Machine-learning estimates for known or invented materials (not first-principles results).

RbNaTlGaF₆ (#131)
functional: ML-DFT (r2SCAN)
modulus of elasticity in shear: 26.1 GPa

GePtS₄ (#82)
functional: ML-DFT (r2SCAN)
average electron effective mass: 0.85 m0